# Output of a DFT surrogate for real and hypothetical materials

ML-RPBE predicts that a (10-11)-oriented In3Au5ReGe3As6 surface (P-3) has an adsorption energy of H by RPBE of -0.14 eV. an ML model of the study of adsorption in HSE06 (starting from r²SCAN's structures) predicts that the (110) surface of Mg3ZrO5 (P-1) has an adsorption energy of F by HSE06 of 1.15 eV. an ML model of the study of adsorption in HSE06 (starting from r²SCAN's structures) gives a (001)-oriented Zn4Cu2La surface (I4/mmm) an adsorption energy of S by HSE06 of -2.40 eV. ML-RPBE predicts that the (010) surface of Be2PN3 (Cmc21) has an adsorption energy of H by RPBE of 0.30 eV. ML-RPBE gives a (130)-oriented La2SrO4 surface (Cmcm) an adsorption energy of C by RPBE of 4.54 eV. an ML model of the study of adsorption in HSE06+D4 (starting from r²SCAN+rVV10's structures) gives a (101)-oriented SnHgNaAgTe4 surface (I-4) an adsorption energy of O by HSE06+D4 of 1.64 eV. ML-RPBE predicts that a (011)-oriented Pt2W surface (Immm) has an adsorption energy of H by RPBE of -0.36 eV. ML-BEEF-vdW, on RPBE's structures gives the (001) surface of RbNb3Se3 (P21/m) an adsorption energy of H by BEEF-vdW of 0.32 eV. an ML model of the study of adsorption in HSE06+D4 (starting from r²SCAN's structures) predicts that a (0001)-oriented Ga4In10Se21 surface (P31c) has an adsorption energy of CO by HSE06+D4 of -0.33 eV. ML-RPBE gives a (131)-oriented NiBaGe2 surface (Cmcm) an adsorption energy of O by RPBE of -0.66 eV. an ML model of the study of adsorption in HSE06 (starting from r²SCAN's structures) gives a (103)-oriented InNiGe surface (P4/nmm) an adsorption energy of H by HSE06 of -0.16 eV. ML-RPBE gives the (10-11) surface of SrSn2 (P6/mmm) an adsorption energy of N by RPBE of 0.79 eV. ML-r2SCAN gives a (110)-oriented Co4ErGe2 surface (Pnnm) an adsorption energy of HCOO by r2SCAN of -3.30 eV. an ML model of the study of adsorption in HSE06+D4 (starting from r²SCAN's structures) gives the (110) surface of CoFeCrO4 (Imma) an adsorption energy of OH by HSE06+D4 of -0.16 eV. ML-RPBE predicts that a (20-3)-oriented TaNi2Te3 surface (P21/m) has an adsorption energy of CH3 by RPBE of 1.24 eV. ML-RPBE predicts that the (01-18) surface of ZrNb3C4 (R-3m) has an adsorption energy of CO by RPBE of -0.74 eV. an ML model of the study of adsorption in HSE06 (starting from r²SCAN's structures) gives a (010)-oriented stannous tungstate surface (P21/c) an adsorption energy of H by HSE06 of 0.44 eV. ML-r2SCAN gives a (001)-oriented Ir6BaSb2 surface (P4/mmm) an adsorption energy of O by r2SCAN of 0.24 eV. an ML model of the study of adsorption in HSE06 (starting from r²SCAN's structures) gives a (001)-oriented Ni21Hf8 surface (P-1) an adsorption energy of H by HSE06 of -1.02 eV. an ML model of the study of adsorption in HSE06+D4 (starting from r²SCAN's structures) predicts that a (011)-oriented Zn3K2Si2 surface (P21/c) has an adsorption energy of CO by HSE06+D4 of -0.78 eV. ML-BEEF-vdW, on RPBE's structures gives the (0001) surface of Au4IrRh2 (R-3m) an adsorption energy of Cl by BEEF-vdW of 0.04 eV. ML-r2SCAN predicts that a (210)-oriented FeW3 surface (Fm-3m) has an adsorption energy of NH3 by r2SCAN of -1.19 eV. ML-RPBE gives a (100)-oriented ordered Ag2Te0.5S2.5 surface (I4/m) an adsorption energy of H by RPBE of -0.07 eV. ML-RPBE predicts that a (111)-oriented In2ZnCu5 surface (P4/mmm) has an adsorption energy of N by RPBE of 1.16 eV. ML-RPBE gives the (11-20) surface of Ba3Ni2PdPt2 (R3m) an adsorption energy of O by RPBE of -1.24 eV. ML-RPBE predicts that a (110)-oriented Sn12Nb surface (Im-3) has an adsorption energy of N by RPBE of -0.13 eV. an ML model of the study of adsorption in HSE06+D4 (starting from r²SCAN's structures) gives a (001)-oriented protactinium(V) oxide surface (C2/c) an adsorption energy of OH by HSE06+D4 of 1.77 eV. an ML model of the study of adsorption in HSE06 (starting from r²SCAN+rVV10's structures) predicts that the (312) surface of Ca4Cu3Au (Pmm2) has an adsorption energy of H by HSE06 of -0.52 eV. an ML model of the study of adsorption in HSE06 (starting from r²SCAN's structures) gives a (001)-oriented GaCu3 surface (Pmmn) an adsorption energy of O by HSE06 of 1.06 eV. ML-RPBE gives a (11-2)-oriented Ni2Th3Y9As4 surface (C2/m) an adsorption energy of CO by RPBE of -2.67 eV. ML-RPBE gives a (110)-oriented CoThBC surface (P4/nmm) an adsorption energy of O by RPBE of -1.53 eV. ML-RPBE gives a (011)-oriented ZnNi14Ge surface (Pm) an adsorption energy of H by RPBE of -0.53 eV.